Neural-network predictions for known or invented materials.

1. Ra2HfZr2GeO10 (space group P-1): ML-r2SCAN mean electron effective mass 0.77 electron masses
2. Ca3YCoO6 (space group R-3c): ML-r2SCAN (remark: without LO-TO splitting) highest zone-center phonon frequency 618 cm⁻¹
3. YIr2 (space group Immm): ML-r2SCAN shear modulus 74 GPa
4. CaMg3Fe2Sb2O12 (space group Pn-3), (100) surface: ML-r²SCAN+U+rVV10 ionization potential 5.34 eV
5. MnTiRhSe4 (space group Cm): ML-r2SCAN plasma frequency 1.54 eV
6. 1T-TaS2/1L WSe2: ML-r²SCAN+rVV10 with HSE06 band edges (remark: this method failed a lab check) electron barrier 1.54 eV
7. Ca4TlInB8O19 (space group P4mm): ML-r2SCAN electronic permittivity 3.27
8. K2LiInSb2 (space group Cmce): ML-r²SCAN+rVV10 bulk modulus 24.0 GPa